Learned estimates of DFT results for known or invented materials.

With ML-HSE06, we obtain for C2HCuN4O2 (P212121) (remark: without LO-TO splitting) a top zone-centre optical mode of 3195 cm⁻¹.
Calculations on Cl8Pb3Rb2 (C2/m) with ML-r2SCAN+rVV10 (remark: without LO-TO splitting) yield a top zone-centre optical mode of 204 cm⁻¹.
With ML-r2SCAN, we obtain for Ag2TiI6O18 (R-3) (remark: without LO-TO splitting) a top zone-centre optical mode of 830 cm⁻¹.
Calculations on Mg2AsO3(PO4) (Cm) with ML-r2SCAN (remark: without LO-TO splitting) yield a top zone-centre optical mode of 1118 cm⁻¹.
Calculations on FeGaS3 (Ama2) with ML-r2SCAN+rVV10 (remark: without LO-TO splitting) yield a top zone-centre optical mode of 395 cm⁻¹.
Calculations on BeF23Na6Os3 (P42/m) with ML-r2SCAN (remark: without LO-TO splitting) yield a top zone-centre optical mode of 763 cm⁻¹.
With ML-r2SCAN+rVV10, we obtain for Co4OSSe2 (Amm2) (remark: without LO-TO splitting) a top zone-centre optical mode of 507 cm⁻¹.
Calculations on Ac3H3MoO6 (Fd-3m) with ML-r2SCAN (remark: without LO-TO splitting) yield a top zone-centre optical mode of 1649 cm⁻¹.
With ML-r2SCAN, we obtain for A15 AlV3 (remark: without LO-TO splitting) a top zone-centre optical mode of 347 cm⁻¹.
With ML-r2SCAN+U, we obtain for RhLi3S6 (P-1) (remark: without LO-TO splitting) a top zone-centre optical mode of 482 cm⁻¹.
With ML-r2SCAN+rVV10, we obtain for zirconium tetrabromide (I41/a) (remark: without LO-TO splitting) a top zone-centre optical mode of 260 cm⁻¹.
Calculations on CoNb2P12 (C2) with ML-r2SCAN (remark: without LO-TO splitting) yield a top zone-centre optical mode of 481 cm⁻¹.
Calculations on In3AlSb4 (P-43m) with ML-HSEsol (remark: without LO-TO splitting) yield a top zone-centre optical mode of 298 cm⁻¹.
With ML-r2SCANh, we obtain for vanadyl arsenate (C2) (remark: without LO-TO splitting) a top zone-centre optical mode of 1045 cm⁻¹.
Calculations on Ba2CuInS4 (P21/m) with ML-r2SCAN+U (remark: without LO-TO splitting) yield a top zone-centre optical mode of 341 cm⁻¹.
With ML-r2SCAN+rVV10, we obtain for KZrO(NO3)3 (P21) (remark: without LO-TO splitting) a top zone-centre optical mode of 1590 cm⁻¹.
Calculations on Bi2C3CaO16Ti3 (Cc) with ML-r2SCAN+rVV10 (remark: without LO-TO splitting) yield a top zone-centre optical mode of 1494 cm⁻¹.
With ML-r2SCAN, we obtain for DyZn2Si2 (I222) (remark: without LO-TO splitting) a top zone-centre optical mode of 396 cm⁻¹.
Calculations on Cs4HgSb2 (R-3m) with ML-r2SCAN+rVV10 (remark: without LO-TO splitting) yield a top zone-centre optical mode of 185 cm⁻¹.
With ML-r2SCAN, we obtain for Li2Ga4Ge3B2O16 (P2/c) (remark: without LO-TO splitting) a top zone-centre optical mode of 1193 cm⁻¹.
Calculations on LuAgV2Te4 (P21/m) with ML-HSEsol (remark: without LO-TO splitting) yield a top zone-centre optical mode of 223 cm⁻¹.
Calculations on Cr2O6W (P42/mnm) with ML-r2SCAN+U+rVV10 (remark: without LO-TO splitting) yield a top zone-centre optical mode of 859 cm⁻¹.
Calculations on MnNiZr (Amm2) with ML-r2SCAN (remark: without LO-TO splitting) yield a top zone-centre optical mode of 309 cm⁻¹.
Calculations on magnesium sulphate (P-1) with ML-r2SCAN (remark: without LO-TO splitting) yield a top zone-centre optical mode of 1258 cm⁻¹.